{"formula": "CeZnMg", "sg": "P6₃/mmc, no. 194", "xc": "ML-DFT-r2SCAN", "net magnetic moment [μB per atom]": 0.003}
{"formula": "Ba2PbSe3", "sg": "Pnma", "xc": "ML-DFT-r2SCAN", "net magnetic moment [μB per atom]": 0.000}
{"formula": "NiV(PO₄)₂", "sg": "P2₁3, no. 198", "xc": "ML-r2SCAN+U", "net magnetic moment [μB per atom]": 0.005}
{"formula": "Li₂HfAu₂Ag", "sg": "P4/mmm, no. 123", "xc": "ML-DFT-r2SCAN", "net magnetic moment [μB per atom]": 0.000}
{"formula": "K2SrHf2O6", "sg": "I4/mmm", "xc": "ML-DFT-r2SCAN", "net magnetic moment [μB per atom]": 0.000}
{"formula": "In₃Zn₂Se₂", "sg": "C2/m, no. 12", "xc": "ML-r2SCAN+rVV10", "net magnetic moment [μB per atom]": 0.000}
{"formula": "ordered Rb₀.₇₅K₀.₂₅AmMo₂O₈", "sg": "P1, no. 1", "xc": "ML-DFT-HSE06", "net magnetic moment [μB per atom]": 0.389}
{"formula": "Na3Mg4InBr12", "sg": "Pm", "xc": "ML-r2SCAN+rVV10", "net magnetic moment [μB per atom]": 0.000}
{"formula": "Ti₁₅H₁₄ClCoN₃O₆", "sg": "P1̄, no. 2", "xc": "ML-r2SCAN+rVV10", "net magnetic moment [μB per atom]": 0.001}
{"formula": "MgReN₂", "sg": "Pnma, no. 62", "xc": "ML-DFT-r2SCAN", "net magnetic moment [μB per atom]": 0.000}
{"formula": "Ti₁₅BPt₄Rh", "sg": "P4/mmm, no. 123", "xc": "ML-DFT-r2SCAN", "net magnetic moment [μB per atom]": 0.001}
{"formula": "BaGa2GeTe6", "sg": "Imma", "xc": "ML-DFT-r2SCAN", "net magnetic moment [μB per atom]": 0.000}
{"formula": "Ti₄V₂AgIn", "sg": "Pmmm, no. 47", "xc": "ML-r2SCAN+rVV10", "net magnetic moment [μB per atom]": 0.001}
{"formula": "Sr₁₁CeIn₇Ga₇O₃₄", "sg": "P2₁/c, no. 14", "xc": "ML-DFT-r2SCAN", "net magnetic moment [μB per atom]": 0.000}
{"formula": "Al₂O(TeO₃)", "sg": "P2₁/c, no. 14", "xc": "ML-DFT-r2SCAN", "net magnetic moment [μB per atom]": 0.000}
{"formula": "CGeSe3", "sg": "R-3", "xc": "ML-HSE06+D3", "net magnetic moment [μB per atom]": 0.000}